# Properties predicted by machine learning (not simulated directly)

formula; symmetry; system; theory; remark; result
amorphous La87P9Zr4 oxide; -; -; ML-DFT-r2SCAN; a learned potential made the glass; zero-frequency dielectric constant 25
AgIn2AsSe2; No. 119; (116) slab; ML-r2SCAN+rVV10; -; surface energy γ 0.6 J/m^2
Ta3Ni3PdRh2; No. 119; -; ML-DFT-r2SCAN; -; plasma energy ħω_p 3.3 eV
Np6Re8BC10; No. 1; (010) slab; ML-DFT-r2SCAN; -; surface energy γ 2.1 J/m^2
K8LiNa7Bi8Cl40; No. 5; (11-2) slab; ML-DFT-r2SCAN; -; surface energy γ 0.2 J/m^2
Ge/In0.3125Al0.6875As0.1875P0.8125 heterojunction, strained to Si0.59375Ge0.40625 (110); -; -; ML-HSE06 + spin-orbit coupling; this method failed a lab check; conduction band offset of In0.3125Al0.6875As0.1875P0.8125 with respect to Ge -0.1 eV
Rb2CrO4 (dirubidium chromate); No. 62; antimony dopant on a chromium site, in the growth that favours it most; ML-r2SCAN with HSE06 band edges; further charges may be stable; formation energy for E_F in the middle of the band gap 1.6 eV
Ho2Cr3Se12; Pbcn; -; ML-r2SCAN+U; -; shear modulus G 23 GPa
TbPrGa; No. 43; (011) slab; ML-DFT-r2SCAN; -; r2SCAN-calculated hydrogen adsorption energy ΔE_H -1.0 eV
Al0.4375Ga0.5625As/In0.25Al0.75As on Si0.5Ge0.5(001); -; -; ML-HSE06 + spin-orbit coupling; this method failed a lab check; conduction band offset of In0.25Al0.75As with respect to Al0.4375Ga0.5625As -0.2 eV
Nb4NiN2; No. 63; -; ML-DFT-r2SCAN; -; formation energy from the elements -0.9 eV atom⁻¹
amorphous 80ZnO–8.1Lu2O3–11.9WO3 (mol%); -; -; ML-r2SCAN+rVV10; a learned potential made the glass; ΔE_form -2.0 eV atom⁻¹
FeTi2N3; No. 11; neutral iron-site vacancy, Fe-rich; ML-DFT-r2SCAN; -; defect formation enthalpy ΔH_f 0.3 eV
Y3Ge3Pb10; No. 13; (010) slab; ML-DFT-r2SCAN; -; vacuum work function 3.9 eV
Au(111) on GeO2(101) (rutile structure); -; -; ML-r2SCAN+rVV10; this method failed a lab check; interfacial cleavage energy 0.8 J/m^2
amorphous 28.8Al2O3–48.5HfO2–22.7B2O3 (mol%); -; -; ML-r2SCAN+rVV10; a learned potential made the glass; Young's modulus of elasticity 121 GPa